Calculated results with some random noise added

crystal  symmetry  system  method  remark  result
wurtzite GaN  -  nearest-neighbor Cd_Ga–Zn_Ga pair  approximate HSE06 hybrid DFT  -  binding energy of the complex (> 0 is attractive) for Cd_Ga× + Zn_Ga× ⇌ (Cd_Ga–Zn_Ga)× 0.18 eV
monoclinic HfO₂  P2₁/c  nearest-neighbor N_O–Nb_Hf pair  approximate HSE06 hybrid DFT  -  binding energy of the complex (> 0 is attractive) for N_O′ + Nb_Hf′ ⇌ (N_O–Nb_Hf)′′ -0.41 eV
α-Al2O3  R-3c  Hf on Al's site next to Si on Al's site  approximate HSE06 hybrid DFT  -  binding energy of the complex (> 0 is attractive) for p-type limit, EF = Ev -0.43 eV
α-quartz SiO₂  P3₂21  nearest-neighbor P_Si–P_Si pair  approximate HSE06 hybrid DFT  the host may rearrange around P_Si–P_Si(-2)  binding energy of the complex (> 0 is attractive) for P_Si′ + P_Si′ ⇌ (P_Si–P_Si)′′ 0.68 eV
monoclinic ZrO₂  P2₁/c  nearest-neighbor Ti_Zr–Fᵢ pair  approximate HSE06 hybrid DFT  Ti_Zr–F_i can rearrange into a lower defect; F_i can rearrange into a lower defect  binding energy of the complex (> 0 is attractive) for Ti_Zr× + Fᵢ′ ⇌ (Ti_Zr–Fᵢ)′ 0.04 eV
ordered Hf₀.₅Zr₀.₅O₂  Pc  nearest-neighbor Al_Hf–La_Hf pair, long-range-ordered alloy  approximate HSE06 hybrid DFT  the host may rearrange around Al_Hf–La_Hf(+1); the host may rearrange around La_Hf(+1)  binding energy of the complex (> 0 is attractive) for Al_Hf× + La_Hf• ⇌ (Al_Hf–La_Hf)• 1.35 eV
monoclinic Ga₂O₃  -  nearest-neighbor Ge_Ga–Ti_Ga pair  approximate HSE06 hybrid DFT  -  binding energy of the complex (> 0 is attractive) for neutral pair from neutral constituents -0.35 eV
diamond cubic Si  -  nearest-neighbor Ga_Si–Zn_Si pair  approximate HSE06 hybrid DFT  -  binding energy of the complex (> 0 is attractive) for Ga_Si′ + Zn_Si× ⇌ (Ga_Si–Zn_Si)′ 0.77 eV